{"formula": "Th₂Ta₇Co₃O₂₆", "sg": "P2₁", "xc": "ML-r2SCAN shifted to the HSE06 gap", "onset of direct absorption at 1 per μm [eV]": 3.34}
{"formula": "Mg₄RuInGa₂", "sg": "R3̄m", "xc": "ML-DFT-r2SCAN", "absorption of a small sphere in water (400 to 700 nm) [μm²/μm³]": 13.8}
{"formula": "Dy₂O₂(SeO₄)", "sg": "C2/c", "case": "for T = 300 K", "xc": "ML-DFT-r2SCAN", "frequency below which heat is carried (50%) [cm-1]": 64.3}
{"formula": "Ru12Au3Ge", "sg": "Pmmm", "xc": "ML-DFT-r2SCAN", "resistivity times mean free path along worst axis [×10⁻¹⁶ Ω m²]": 17.0}
{"formula": "Ca(SH)₂", "sg": "P3̄m1", "xc": "ML-r2SCAN+rVV10", "transverse sound speed [km/s]": 2.48}
{"formula": "FrSc(NH₂)₄", "sg": "P4/n", "xc": "ML-DFT-HSE06", "predicted least direct gap [eV]": 4.59}
{"formula": "LiCaH₃", "sg": "Pm3̄m", "xc": "ML-r2SCAN + SOC", "conduction spin splitting coefficient α [eV Å]": 0.0000}
{"formula": "Sb₅Mn₄Pd", "sg": "P4/m", "xc": "ML-DFT-r2SCAN", "largest atomic moment [μB]": 4.0}
{"formula": "Ca₂Mg₁₂Ge₇", "sg": "P3̄", "xc": "ML-r2SCAN + SOC", "conduction spin splitting [meV]": 0.0}
{"formula": "ZrNbGe", "sg": "I4/mmm", "xc": "ML-DFT-r2SCAN", "Poisson ratio": 0.307}
{"formula": "Fe₃NiIr₁₂", "sg": "P4/mmm", "xc": "ML-DFT-r2SCAN", "spin polarisation at Fermi level [%]": -1}
{"formula": "Zr₂ZnIn", "sg": "P4/mmm", "xc": "ML-DFT-r2SCAN", "interband ε2 (3 eV)": 14.3}
{"formula": "Zr₂Au₂Bi", "sg": "P4/mmm", "xc": "ML-DFT-r2SCAN", "colour CIELAB (L*)": 79.8}
{"formula": "Ga₃Co₃Ni₈Ir₉Rh", "sg": "P1", "xc": "ML-DFT-r2SCAN", "bulk over shear modulus": 2.24}
{"formula": "TaCu3Bi2SO12", "sg": "P63/m", "xc": "ML-r2SCAN+rVV10", "lead of parallel spins over the best other order [meV per magnetic atom]": -8}
{"formula": "Tl2PdI4", "sg": "P4/mmm", "xc": "ML-DD-r2SCANH with spin-orbit coupling", "excess of the least direct gap over the band gap by DD-r2SCANH [eV]": 0.377}
{"formula": "Si₂As₂W₃O₁₄", "sg": "C2/m", "case": "for T = 300 K", "xc": "ML-r2SCAN+U", "isochoric heat capacity [MJ/(m³ K)]": 2.18}
{"formula": "U4Co4GaAl", "sg": "P2/m", "xc": "ML-DFT-r2SCAN", "rms Fermi velocity [×10⁵ m/s]": 1.69}
{"formula": "SrSO₄", "sg": "Cmcm", "xc": "ML-DFT-r2SCAN", "hole mass (along c) [m_e]": 6.5}
{"formula": "SrPdCuP₂", "sg": "I4̄m2", "xc": "ML-DFT-r2SCAN", "resistivity times mean free path along best axis [×10⁻¹⁶ Ω m²]": 17.0}
{"formula": "C₁₃H₁₇NO₃Se₃", "sg": "P1̄", "xc": "ML-DFT-r2SCAN", "r2SCAN gap without the coupling [eV]": 2.39}
{"formula": "CoNbIr4", "sg": "Cmmm", "xc": "ML-DFT-r2SCAN", "interband ε2 (5 eV)": 10.1}
{"formula": "Ga₂GeI₂", "sg": "R3̄m", "xc": "ML-r2SCAN+rVV10 shifted to the HSE06 gap", "refractive index at 589 nm": 3.38}
{"formula": "P63/mmc Pt2B(0001) on P3221 SiO2(10-10)", "xc": "ML-r2SCAN+rVV10", "shortest distance across [Å]": 1.97}